Estimated by a model fitted to DFT

* diamond cubic silicon (#227), pair made of a substitutional Pd impurity and a substitutional O impurity: ML-hybrid DFT (HSE06) (remark: shallow levels aren't counted) E(0/-1) - E_VBM 0.9 eV
* zincblende Si₀.₅Ge₀.₅, pair made of a Na substitutional on Ge and a Ga substitutional on Si, chemically ordered alloy: ML-predicted hybrid DFT (HSE06) (remark: shallow levels aren't counted) E(0/-1) - E_VBM 0.42 eV
* θ-alumina (#12), pair made of a S substitutional on O and antisite Al on the O sublattice: estimated hybrid DFT (HSE06) (remark: shallow levels aren't counted) E(+1/0) - E_VBM 4.32 eV
* HfO2 (Pca21), S on O's site next to Ta on Hf's site: ML-hybrid DFT (HSE06) (remark: shallow levels aren't counted) E(0/-1) - E_VBM 4.87 eV
* wurtzite beryllium oxide (#186), pair made of Cu at an interstitial site and a Li substitutional on Be: ML-hybrid DFT (HSE06) (remark: shallow levels aren't counted) E(+1/0) - E_VBM 3.65 eV
* α-quartz germanium dioxide (#152), pair made of vanadium at an interstitial site and a Be substitutional on Ge: surrogate hybrid DFT (HSE06) (remark: shallow levels aren't counted) E(+1/0) - E_VBM 2.27 eV
* ZB gallium arsenide, pair made of Co at an interstitial site and a Ta substitutional on Ga: surrogate hybrid DFT (HSE06) (remark: shallow levels aren't counted) E(+2/+1) - E_VBM 0.48 eV
* cubic scandium oxide, pair made of a Ta substitutional on Sc and a C substitutional on Sc: estimated hybrid DFT (HSE06) (remark: shallow levels aren't counted) E(-2/-3) - E_VBM 4.89 eV
* wurtzite gallium nitride (#186), pair made of O at an interstitial site and a Hf substitutional on Ga: estimated hybrid DFT (HSE06) (remark: shallow levels aren't counted) E(+1/-1) - E_VBM 2.08 eV
* sphalerite zinc selenide, pair made of a F substitutional on Se and an Ag substitutional on Zn: ML-hybrid DFT (HSE06) (remark: shallow levels aren't counted) E(+1/0) - E_VBM 0.09 eV
* zincblende gallium phosphide, pair made of Cl at an interstitial site and a Mo substitutional on Ga: estimated hybrid DFT (HSE06) (remark: shallow levels aren't counted) E(0/-1) - E_VBM 1.59 eV
* cubic boron arsenide (#216), pair made of F at an interstitial site and a N substitutional on As: surrogate hybrid DFT (HSE06) (remark: shallow levels aren't counted) E(+1/-1) - E_VBM 0.58 eV